Q: What does ML-DFT-HSE06 give for Sr3ON4 [P-3m1, No. 164]?
A: The predicted band-gap energy is 1.55 eV.